According to ML-r2SCAN, the (010) facet of orthorhombic Lu2 S3 in Fddd has an ionization potential of 5.69 eV.

At the ML-r2SCAN level, the (110) surface of KBaAgSO in Cmc21 shows an ionization potential of 3.25 eV.